According to ML-HSE, F on O's site in AgInO2 [R-3m] (remark: further charges may be stable) has an ε(+1/0) − E<sub>v</sub> of 1.52 eV.

At the ML-r2SCAN with HSE06 band edges level, Cr<sub>Pt</sub> in Pt<sub>3</sub>Sr<sub>2</sub>O<sub>8</sub> [C2/m] (remark: further charges may be stable) shows an ε(+1/0) − E<sub>v</sub> of 0.62 eV.

At the ML-DD-RSH-CAM level, Zr<sub>Ca</sub> in SnPtCa<sub>2</sub>O<sub>6</sub> [P2<sub>1</sub>/c] (remark: further charges may be stable) shows an ε(+1/0) − E<sub>v</sub> of 2.90 eV.

At the ML-r2SCAN+rVV10 with HSE06 band edges level, Cl on O's site in C2H5NaO6P2Zn [P21/c] (remark: further charges may be stable) shows an ε(+1/0) − E<sub>v</sub> of 4.01 eV.

According to ML-r2SCAN with HSE06 band edges, Cl on O's site in Ca3WO6 [R-3] (remark: further charges may be stable) has an ε(+1/0) − E<sub>v</sub> of 3.80 eV.

According to ML-HSE, As<sub>S</sub> in boron disulfide [P2<sub>1</sub>/c] (remark: further charges may be stable) has an ε(+1/0) − E<sub>v</sub> of 0.49 eV.

According to ML-r2SCAN+rVV10 with HSE06 band edges, N<sub>O</sub> in lead(II) oxide [Pbcm] (remark: further charges may be stable) has an ε(+1/0) − E<sub>v</sub> of 0.84 eV.

According to ML-HSE, Sr on Ag's site in AgCuMgSnTe4 [I-4] (remark: further charges may be stable) has an ε(+1/0) − E<sub>v</sub> of 0.79 eV.

At the ML-DD-RSH-CAM level, V<sub>O</sub> in ZrBa<sub>6</sub>O<sub>8</sub> [Fm-3m] (remark: further charges may be stable) shows an ε(+1/0) − E<sub>v</sub> of 4.90 eV.

According to ML-HSE, I on Se's site in Y2Se3 [Fddd] (remark: further charges may be stable) has an ε(+1/0) − E<sub>v</sub> of 2.03 eV.

At the ML-HSE level, V<sub>Cl</sub> in Re<sub>3</sub>TlSe<sub>4</sub>Cl<sub>2</sub> [P-1] (remark: further charges may be stable) shows an ε(+1/0) − E<sub>v</sub> of 1.23 eV.

At the ML-HSE level, F on S's site in Ba3TiS5 [I4/mcm] (remark: further charges may be stable) shows an ε(+1/0) − E<sub>v</sub> of 2.13 eV.

At the ML-HSE level, V<sub>N</sub> in CoC<sub>2</sub>N<sub>3</sub> [Cmcm] (remark: further charges may be stable) shows an ε(+1/0) − E<sub>v</sub> of 1.51 eV.

According to ML-r2SCAN with HSE06 band edges, F<sub>O</sub> in bismuth vanadate [I4<sub>1</sub>/a] (remark: further charges may be stable) has an ε(+1/0) − E<sub>v</sub> of 2.15 eV.

According to ML-r2SCAN+rVV10 with HSE06 band edges, Sc<sub>Ce</sub> in Ac<sub>3</sub>CeRb<sub>4</sub>S<sub>8</sub> [R-3m] (remark: further charges may be stable) has an ε(+1/0) − E<sub>v</sub> of 1.85 eV.

According to ML-DD-RSH-CAM, F vacancy in Ba(BF4)2 [P-4n2] (remark: further charges may be stable) has an ε(+1/0) − E<sub>v</sub> of 8.97 eV.

According to ML-r2SCAN with HSE06 band edges, Se vacancy in La4Si2O7Se3 [I41/amd] (remark: further charges may be stable) has an ε(+1/0) − E<sub>v</sub> of 2.95 eV.

According to ML-HSE, N<sub>Al</sub> in ordered Al<sub>0.875</sub>Ga<sub>0.125</sub>N [Cm] (remark: further charges may be stable) has an ε(+1/0) − E<sub>v</sub> of 2.25 eV.

According to ML-HSE, O on P's site in Be2Si2As3P [C2] (remark: further charges may be stable) has an ε(+1/0) − E<sub>v</sub> of 0.78 eV.

According to ML-r2SCAN with HSE06 band edges, Bi<sub>i</sub> in silver bismuth telluride [R-3m] (remark: further charges may be stable) has an ε(+1/0) − E<sub>v</sub> of 0.49 eV.

At the ML-DD-RSH-CAM level, interstitial V in TbVO4 [C2/c] (remark: further charges may be stable; 4f levels left out) shows an ε(+1/0) − E<sub>v</sub> of 3.67 eV.

At the ML-DD-RSH-CAM level, Si on As's site in MgSiAs2 [Pna21] (remark: further charges may be stable) shows an ε(+1/0) − E<sub>v</sub> of 0.28 eV.

At the ML-r2SCAN+rVV10 with HSE06 band edges level, H<sub>i</sub> in hafnium disulfide [P6<sub>3</sub>/mmc] (remark: further charges may be stable) shows an ε(+1/0) − E<sub>v</sub> of 1.81 eV.

At the ML-HSE level, Pt<sub>Zn</sub> in zinc oxide [P6<sub>3</sub>mc] (remark: further charges may be stable) shows an ε(+1/0) − E<sub>v</sub> of 1.37 eV.

According to ML-DD-RSH-CAM, W<sub>Ti</sub> in TiWZnO<sub>6</sub> [P2<sub>1</sub>2<sub>1</sub>2] (remark: further charges may be stable) has an ε(+1/0) − E<sub>v</sub> of 4.34 eV.

According to ML-HSE, La<sub>O</sub> in Cu<sub>2</sub>NOF<sub>5</sub> [Cc] (remark: further charges may be stable) has an ε(+1/0) − E<sub>v</sub> of 1.64 eV.

According to ML-r2SCAN with HSE06 band edges, N<sub>O</sub> in LuSeO<sub>3</sub>F [P2<sub>1</sub>/m] (remark: further charges may be stable) has an ε(+1/0) − E<sub>v</sub> of 1.74 eV.

At the ML-HSE level, O<sub>Mg</sub> in Mg<sub>4</sub>SeO<sub>3</sub> [P-43m] (remark: further charges may be stable) shows an ε(+1/0) − E<sub>v</sub> of 1.12 eV.

According to ML-HSE, Sb<sub>Si</sub> in dicalcium silicate [P2<sub>1</sub>/c] (remark: further charges may be stable) has an ε(+1/0) − E<sub>v</sub> of 3.76 eV.

At the ML-HSE level, H<sub>i</sub> in barium dititanate [Pnma] (remark: further charges may be stable) shows an ε(+1/0) − E<sub>v</sub> of 3.81 eV.

According to ML-HSE, interstitial Si in Mn4Si7 [P-4c2] (remark: further charges may be stable) has an ε(+1/0) − E<sub>v</sub> of 1.08 eV.

At the ML-r2SCAN with HSE06 band edges level, Co<sub>Be</sub> in BeYCsF<sub>6</sub> [P2<sub>1</sub>/m] (remark: further charges may be stable) shows an ε(+1/0) − E<sub>v</sub> of 3.14 eV.